Q: What does ML-DD-RSH-CAM give for the La(Se) defect in MgSe (P6₃mc) (remark: further charges may be stable)?
A: The transition level ε(+/0) measured from the VBM is 3.3 eV.

Q: What does ML-DFT-HSE06 give for Nb₂Ti₃Cu₂O₁₂ (C2)?
A: The low-frequency dielectric constant is 20.

Q: What does ML-r²SCAN+U give for the (101) face of CuN₂O₆ (I4₁/a)?
A: The ionization potential is 7.9 eV.

Task: estimate the ML-r²SCAN+rVV10 with HSE06 band edges result for PtSn(101̄0) deposited on rhombohedral LaAlO₃(011̄2) (remark: this method failed a lab check).
Answer: barrier height Φ_Bn 2.4 eV

Task: estimate the ML-r²SCAN+rVV10 result for CuLu₂RbSe₄ (Cmcm).
Answer: bulk modulus B 55 GPa

Q: What does ML-DFT-r2SCAN give for a dilute S solute in Ru (P63/mmc)?
A: The heat of solution ΔH_sol from the pure element is 1.6 eV.

Q: What does ML-DFT-r2SCAN give for In₂Hg₃Cu₂S₂Cl₆ (P1̄)?
A: The ε_elec from r2SCAN is 5.1.

Task: estimate the ML-r²SCAN with HSE06 band edges result for Nb3Rh on GaAs(001) (remark: this method failed a lab check).
Answer: barrier height Φ_Bn 0.6 eV

Task: estimate the ML-DFT-r2SCAN result for BiMg on amorphous Al₂O₃ (remark: a learned potential made the glass; this method failed a lab check).
Answer: eWF 3.6 eV

Task: estimate the ML-DFT-r2SCAN result for Mo₂Ca₂C₃ (C2/m).
Answer: ρ(300 K) 66 uOhm cm

Task: estimate the ML-DFT-r2SCAN result for non-crystalline Al₂₇.₂Mg₁₆O₅₆.₈ (remark: a learned potential made the glass).
Answer: E_form -3.0 eV/atom

Q: What does ML-r²SCAN+rVV10 with HSE06 band edges give for Ag(111) deposited on BiOF(001) (remark: this method failed a lab check)?
A: The barrier height Φ_Bn is 0.8 eV.

Task: estimate the ML-DFT-r2SCAN result for TaPd2 (Cmcm).
Answer: ρ(300 K) 22 uOhm cm

Q: What does ML-DFT-HSE06 give for the Se(P) defect in chalcopyrite BeGeP₂ (remark: further charges may be stable)?
A: The transition level ε(0/-) measured from the VBM is 1.7 eV.

Task: estimate the ML-DFT-r2SCAN result for the (001) face of Os₂FeNb₅ (P4̄m2).
Answer: surface energy per unit area 2.8 J/m^2

Task: estimate the ML-HSE06 + spin-orbit coupling result for the CdTe/Hg₀.₃₇₅Cd₀.₆₂₅S₀.₂₅Te₀.₇₅ heterojunction, strained to CdTe (001) (remark: this method failed a lab check).
Answer: valence band offset ΔE_v (positive if lower in Hg₀.₃₇₅Cd₀.₆₂₅S₀.₂₅Te₀.₇₅) -0.1 eV

Q: What does ML-HSE06 + spin-orbit coupling give for Si0.25Ge0.75/Si0.40625Ge0.53125Sn0.0625 on Si0.75Ge0.25(001) (remark: this method failed a lab check)?
A: The valence band offset ΔE_v (positive if lower in Si₀.₄₀₆₂₅Ge₀.₅₃₁₂₅Sn₀.₀₆₂₅) is 0.0 eV.

Q: What does ML-DFT-r2SCAN give for Al₆PtBa (P4/mmm)?
A: The unscreened plasma frequency is 4.8 eV.

Task: estimate the ML-DFT-r2SCAN result for Zr₂AgAs₃Pt₁₅Rh₈ (Pbam).
Answer: predicted band gap 0.0 eV

Q: What does ML-r²SCAN+rVV10 give for a film of CuZn(110) on Li₂O(111) (antifluorite type) (remark: this method failed a lab check)?
A: The W_sep is 0.5 J/m^2.

Task: estimate the ML-DFT-r2SCAN result for CuSbS2 (Cc).
Answer: CBM effective mass 0.6 m₀

Task: estimate the ML-HSE06 + spin-orbit coupling result for the HgZnSe (Hg content 68.75%)/InP heterojunction, strained to GaAs (110) (remark: this method failed a lab check).
Answer: conduction band offset ΔE_c (positive if lower in Hg₀.₆₈₇₅Zn₀.₃₁₂₅Se) 0.9 eV

Q: What does ML-DFT-r2SCAN give for Cs5Al15SiAs12P6 (Pnma)?
A: The predicted band gap is 1.3 eV.

Q: What does ML-r²SCAN+rVV10 give for NiSn4S8 (C2/m)?
A: The heat of formation is -0.5 eV/atom.

Task: estimate the ML-r²SCAN+rVV10 result for PtYBiTe (R3m).
Answer: bulk modulus B 54 GPa

Q: What does ML-DFT-r2SCAN give for HfPr₃As₂F₇ (P6₃/mmc)?
A: The low-frequency dielectric constant is 29.

Task: estimate the ML-DFT-HSE06 result for Zn₂RuH₆ (R3̄).
Answer: electronic dielectric constant 4.6

Q: What does ML-r²SCAN+rVV10 give for CaMg₂N₂(101̄1) on top of MgTe₂(110) (remark: this method failed a lab check)?
A: The W_sep is 0.6 J/m^2.

Task: estimate the ML-r²SCAN+rVV10 result for non-crystalline gallium-selenium-sulfur (8 at.% Ga, 53 at.% Se and 39 at.% S) (remark: a learned potential made the glass).
Answer: modulus of elasticity in tension 13 GPa

Q: What does ML-DFT-r2SCAN give for non-crystalline Si₃₁.₈Zr₅.₂O₄₀.₉N₂₂ (remark: a learned potential made the glass)?
A: The predicted bandgap with tail states is 2.6 eV.

Q: What does ML-r²SCAN+rVV10 with HSE06 band edges give for LaP(100) grown on AlInN₂(100) [wurtzite (11-20)], lattice match 2?
A: The valence band offset ΔE_v (positive if lower in AlInN₂) is 1.6 eV.

Q: What does ML-DFT-r2SCAN give for Ru₂ZrMgC (P4/mmm)?
A: The heat of formation is -0.3 eV/atom.